crystal & symmetry & system & method & result \\
\hline
orthorhombic Ni10Cu2Cr4Ta4O27 & Immm & - & ML-r²SCAN+U & magnetisation 0.060 T \\
monoclinic Ga3In5Gd2Cs6I14 & P2/m & - & ML-r²SCAN+rVV10 shifted to the HSE06 gap & onset of direct absorption at 1 per μm 1.74 eV \\
Ba5Bi2OTe & P4/mmm & - & ML-r²SCAN+rVV10 & predicted gap slope with log volume 1.78 eV \\
tetragonal WTiY2O8 & I-4 & - & ML-r2SCAN & distance to the next conduction band 0.09 eV \\
SnGe2F8 & C2/m & - & ML-r²SCAN with spin–orbit coupling & conduction spin splitting 0.0 meV \\
Mg2Zn7 & R-3m & - & ML-r2SCAN & resistivity times mean free path 15.4 ×10⁻¹⁶ Ω m² \\
hexagonal Tc6In2TiLa3 & P63/mmc & - & ML-r2SCAN & interband ε2 (5 eV) 8.6 \\
orthorhombic Mn8Sc3Hf3Y4C6 & Amm2 & - & ML-r2SCAN & resistivity times mean free path along best axis 28.5 ×10⁻¹⁶ Ω m² \\
tetragonal TaYPtO6 & P42nm & - & ML-r2SCAN & strongest infrared line 538 cm-1 \\
monoclinic MnTl2Na2O6 & C2/m & - & ML-r2SCAN & r2SCAN gap without the coupling 1.58 eV \\
Li4SI2 & I4/mmm & - & ML-r2SCAN & hole density of states mass 4.4 m_e \\
monoclinic WCuCs3TeS4 & P21/m & - & ML-r²SCAN+rVV10 & predicted least direct gap 1.15 eV \\
monoclinic PuYNa2S4 & P2/m & - & ML-r²SCAN+rVV10 shifted to the HSE06 gap & birefringence at 589 nm 0.34 \\
trigonal Bi2SrS4 & P-3 & at T = 300 K & ML-r²SCAN+rVV10 & frequency below which heat is carried (50%) 29.1 cm-1 \\
Ga(SeO4)F & C2/c & - & ML-r2SCAN & vibrational free energy (600 K) -36 meV/atom \\
Si6GeRu10Pt & P4/mmm & - & ML-r2SCAN & log moment slope with log volume 4.63 \\